# Values estimated by a neural network (not simulated directly)

* OI [C2/m]: ML-r2SCAN+rVV10 energy separation to the next conduction band 0.62 eV
* NaV3Te4O16 [P21/c]: ML-r2SCAN meta-GGA energy separation to the next conduction band 0.00 eV